Calculated results with some random noise added

compound; symmetry; case; theory; remark; result
polar orthorhombic HfO2; Pca21; nearest-neighbour configuration of substitutional Y on the Hf site and a vacant O site; approximate HSE06; -; binding energy (positive if they attract) (Y_Hf(-1) + v_O(+1) → Y_Hf–v_O(0)) 0.6 eV
θ-Al2O3; -; Mg on Al's site next to a vacancy of Al; approximate HSE06; "the host may rearrange around Mg_Al–v_Al(+1); Mg_Al–v_Al can rearrange into a lower defect"; thermodynamic +1/-1 level above the valence band 1.05 eV
4H-SiC; -; nearest-neighbour configuration of Sc occupying one Si site and a vacant Si site; approximate HSE06; "Sc_Si–v_Si(-2) can rearrange into a lower defect; Sc_Si–v_Si(-3) can rearrange into a lower defect; Sc_Si–v_Si can rearrange into a lower defect"; -2/-3 thermodynamic level (from VBM) 2.76 eV